# Learned estimates of DFT results for materials that may not exist (not calculations)

According to ML-HSE06, O on P's site in Be2Ge2AsP3 (C2) (remark: further charges may be stable) has a (+/0) donor level above the valence band of 0.33 eV.
According to ML-HSE06, a native Te interstitial (Te_{i}) in IrO6SrTe (P312) (remark: further charges may be stable) has a (+/0) donor level above the valence band of 1.41 eV.
At the ML-r2SCAN+rVV10 with HSE06 band edges level, Ag on Se's site in Ba2Ag2Se3 (C2/m) (remark: further charges may be stable) shows a (+/0) donor level above the valence band of 1.22 eV.
According to ML-r2SCAN with HSE06 band edges, O vacancy in ZnY2O4 (C2/c) (remark: further charges may be stable) has a (+/0) donor level above the valence band of 3.33 eV.
According to ML-r2SCAN+rVV10 with HSE06 band edges, an In-for-Sn substitution (In_{Sn}) in tin(IV) selenide (P-3m1) (remark: further charges may be stable) has a (+/0) donor level above the valence band of 0.31 eV.
According to ML-HSE06, an Al-for-Mg substitution (Al_{Mg}) in MgN2Zn2 (P-3m1) (remark: further charges may be stable) has a (+/0) donor level above the valence band of 1.44 eV.
At the ML-r2SCAN with HSE06 band edges level, an Al-for-Mg substitution (Al_{Mg}) in magnesium germanium nitride (I-42d) (remark: further charges may be stable) shows a (+/0) donor level above the valence band of 3.93 eV.
At the ML-HSE06 level, a Se-for-As substitution (Se_{As}) in orthorhombic diarsenic pentoxide (remark: further charges may be stable) shows a (+/0) donor level above the valence band of 3.01 eV.
According to ML-HSE06, a Cl-for-S substitution (Cl_{S}) in Gd3NOS2 (C2/m) (remark: further charges may be stable) has a (+/0) donor level above the valence band of 3.02 eV.
At the ML-HSE06 level, a Ba-for-Ag substitution (Ba_{Ag}) in AcAg2Se4Tm (Cmm2) (remark: further charges may be stable; 4f levels left out) shows a (+/0) donor level above the valence band of 1.74 eV.
According to ML-r2SCAN with HSE06 band edges, a Ti-for-Zn substitution (Ti_{Zn}) in MgO8Zn7 (Cm) (remark: further charges may be stable) has a (+/0) donor level above the valence band of 2.85 eV.
According to ML-r2SCAN+rVV10 with HSE06 band edges, a Cl-for-S substitution (Cl_{S}) in MgS2Zn (P41212) (remark: further charges may be stable) has a (+/0) donor level above the valence band of 3.57 eV.
At the ML-HSE06 level, Li on Sc's site in BaSc2Si3O10 (P21/m) (remark: further charges may be stable) shows a (+/0) donor level above the valence band of 0.61 eV.
According to ML-HSE06, a vacancy on the O sublattice (V_{O}) in CdO6SnTe (P312) (remark: further charges may be stable) has a (+/0) donor level above the valence band of 2.01 eV.
At the ML-r2SCAN with HSE06 band edges level, a La-for-Ba substitution (La_{Ba}) in BaO3Sr2 (Immm) (remark: further charges may be stable) shows a (+/0) donor level above the valence band of 3.93 eV.
According to ML-HSE06, a vacancy on the O sublattice (V_{O}) in CuLa3O5 (P63/mmc) (remark: further charges may be stable) has a (+/0) donor level above the valence band of 2.60 eV.